A (110) slab of cubic NbIn₃₁Sb₃₂ (space group P4̄3m) was studied in ML-r²SCAN, where its ionisation energy equals 4.64 eV.
The (130) surface of Hf2ZrO5S (space group Cmcm) was studied in ML-r²SCAN, where its ionisation energy equals 5.91 eV.
The (100) surface of Ca2SiO3(OH)2 (space group P-1) was studied in ML-r²SCAN+rVV10, where its ionisation energy equals 6.12 eV.
Within ML-r²SCAN, a (011̄2) slab of rhombohedral Tl₂GeO₃ (space group R3) is found to have an ionisation energy of 5.29 eV.
Within ML-r²SCAN, a (112̄0) slab of hexagonal NaLi₂Ta₃S₆ (space group P6̄m2) is found to have an ionisation energy of 4.02 eV.
The (001) surface of SiI2 (space group Pnma) was studied in ML-r²SCAN+rVV10, where its ionisation energy equals 5.33 eV.
A (100) slab of tetragonal Ca₃PbSe₄ (space group I4/mmm) was studied in ML-r²SCAN+rVV10, where its ionisation energy equals 4.43 eV.
A (110) slab of tetragonal PuO₂ (space group P4₂/mnm) was studied in ML-r²SCAN+rVV10, where its ionisation energy equals 5.02 eV.
A (011) slab of orthorhombic Ag₂TbCl₅ (space group Pnma) was studied in ML-r²SCAN (remark: 4f levels left out), where its ionisation energy equals 6.92 eV.
A (001) slab of triclinic Se₄HgCdSn₂ (space group P1̄) was studied in ML-r²SCAN+rVV10, where its ionisation energy equals 5.10 eV.
Within ML-r²SCAN, a (111̄) slab of monoclinic Rb₈Al₃Cl₄O₈ (space group P2₁/c) is found to have an ionisation energy of 4.13 eV.
A (001) slab of tetragonal K₃Ca₂F₇ (space group I4/mmm) was studied in ML-r²SCAN, where its ionisation energy equals 6.98 eV.
A (110) slab of monoclinic RbCd₃Pd(PO₄)₃ (space group C2/c) was studied in ML-r²SCAN+rVV10, where its ionisation energy equals 4.67 eV.
Within ML-r²SCAN, a (100) slab of monoclinic KVO₂(WO₄)·Cu₂O (space group P2₁/c) is found to have an ionisation energy of 3.73 eV.
Within ML-r²SCAN+rVV10, a (110) slab of monoclinic TlCaSbI₆ (space group C2/c) is found to have an ionisation energy of 6.21 eV.
Within ML-r²SCAN+rVV10, a (101̄0) slab of hexagonal La₃ZnGaSe₇ (space group P6₃) is found to have an ionisation energy of 5.59 eV.
Within ML-r²SCAN+rVV10, a (213) slab of tetragonal Ag₂MgGeS₄ (space group I4̄2m) is found to have an ionisation energy of 5.83 eV.
Within ML-r²SCAN+rVV10, a (0001) slab of trigonal Ag₂ScInO₄ (space group P3̄m1) is found to have an ionisation energy of 4.47 eV.
Within ML-r²SCAN, the (011) surface of Ni2FeO3 (space group Immm) is found to have an ionisation energy of 3.60 eV.
Within ML-r²SCAN, the (20-1) surface of Be3Zn5Cl16 (space group C2) is found to have an ionisation energy of 7.78 eV.
Within ML-r²SCAN+rVV10, the (11-20) surface of Be3AlAsSe3 (space group P3m1) is found to have an ionisation energy of 5.82 eV.
Within ML-r²SCAN, a (100) slab of monoclinic Sr₂YNpO₆ (space group P2₁/c) is found to have an ionisation energy of 3.80 eV.
The (10-1) surface of Cu3HfO5 (space group P-1) was studied in ML-r²SCAN, where its ionisation energy equals 5.40 eV.
The (010) surface of Sn11RuO24 (space group Pmmm) was studied in ML-r²SCAN+D4, where its ionisation energy equals 6.76 eV.
Within ML-r²SCAN, a (110) slab of monoclinic ZrTeO₄ (space group P2/c) is found to have an ionisation energy of 6.30 eV.
Within ML-r²SCAN+U, the (001) surface of CaO2 (space group Pbca) is found to have an ionisation energy of 5.17 eV.
Within ML-r²SCAN, a (110) slab of monoclinic Mg₂As₂O₇ (space group C2/m) is found to have an ionisation energy of 8.00 eV.
Within ML-r²SCAN, a (110) slab of tetragonal SrMg₃GeN₄ (space group I4₁/a) is found to have an ionisation energy of 2.85 eV.
A (100) slab of tetragonal Nd₂Pd₂O₅ (space group P4₂/m) was studied in ML-r²SCAN (remark: 4f levels left out), where its ionisation energy equals 4.51 eV.
Within ML-r²SCAN, a (101) slab of tetragonal SrAs₂O₆ (space group P4̄2₁m) is found to have an ionisation energy of 7.10 eV.
Within ML-r²SCAN+rVV10, the (011) surface of TlGa31O48 (space group P1) is found to have an ionisation energy of 7.45 eV.
The (11-20) surface of InZnTeS (space group R3m) was studied in ML-r²SCAN, where its ionisation energy equals 5.19 eV.